Sr<sub>3</sub>S<sub>2</sub>As<sub>2</sub> [P2<sub>1</sub>/m]; ML-r2SCAN+rVV10; estimated energy gap: 0.55 eV
TmNi2Ge2 [I4/mmm], neutral V_Ni defect, Ni-rich limit; ML-DFT-r2SCAN; ΔE<sub>f</sub>: 0.84 eV